Calculated results with some random noise added

approximate HSE predicts that a vacancy–In defect pair (VGa–InGa) in beta-Ga2O3 (remark: In_Ga–v_Ga can rearrange into a lower defect; v_Ga can rearrange into a lower defect) has a binding energy of the complex (positive means attraction) for In_Ga[0] + V_Ga[0] -> (In_Ga–V_Ga)[0] of 0.28 eV.
approximate HSE gives a F–Al defect pair (F_i–Al_Si) in α-quartz SiO2 (space group #154) (remark: Al_Si–F_i can rearrange into a lower defect; F_i can rearrange into a lower defect) a binding energy of the complex (positive means attraction) for Al_Si[1-] + F_i[1-] -> (Al_Si–F_i)[2-] of -0.65 eV.
approximate HSE predicts that a Cr–Sn defect pair (Cr_i–Sn_Si) in Si-I has a binding energy of the complex (positive means attraction) for Sn_Si[0] + Cr_i[1+] -> (Sn_Si–Cr_i)[1+] of 0.14 eV.
approximate HSE predicts that a F–C defect pair (FO–CO) in monoclinic HfO2 (remark: C_O–F_O(+5) may not be converged) has a binding energy of the complex (positive means attraction) for C_O[4+] + F_O[1+] -> (C_O–F_O)[5+] of -1.35 eV.
approximate HSE predicts that a Sn–In defect pair (SnZn–InZn) in wurtzite ZnO (space group #186) has a binding energy of the complex (positive means attraction) for Fermi level at the valence band maximum of -0.75 eV.
approximate HSE gives a C–B defect pair (C_i–B_C) in 4H-SiC (space group #186) a binding energy of the complex (positive means attraction) for B_C[1-] + C_i[0] -> (B_C–C_i)[1-] of 0.7 eV.
approximate HSE predicts that As on N's site next to C on N's site in wurtzite GaN (space group P63mc) has a binding energy of the complex (positive means attraction) for neutral defects of 1 eV.
approximate HSE gives interstitial O next to interstitial O in cubic Y2O3 (space group Ia-3) a binding energy of the complex (positive means attraction) for O_i[0] + O_i[1+] -> (O_i–O_i)[1+] of 0.05 eV.
approximate HSE predicts that a vacancy–P defect pair (VSi–PSi) in hafnon (HfSiO4) (remark: P_Si–v_Si(+1) can rearrange into a lower defect; P_Si–v_Si can rearrange into a lower defect; v_Si(0) can rearrange into a lower defect; v_Si can rearrange into a lower defect) has a binding energy of the complex (positive means attraction) for P_Si[1+] + V_Si[0] -> (P_Si–V_Si)[1+] of 0.03 eV.
approximate HSE predicts that Al on C's site next to interstitial C in C (space group Fd-3m) has a binding energy of the complex (positive means attraction) for neutral defects of 3.19 eV.
approximate HSE predicts that a Sc–N defect pair (ScHf–NO) in monoclinic ordered Hf0.5Zr0.5O2 (space group #7) (ordered alloy phase) has a binding energy of the complex (positive means attraction) for N_O[4+] + Sc_Hf[1-] -> (N_O–Sc_Hf)[3+] of 1.26 eV.
approximate HSE predicts that a S–S defect pair (SGe–SGe) in diamond-cubic Ge (space group #227) has a binding energy of the complex (positive means attraction) for Fermi level at the valence band maximum of 1.7 eV.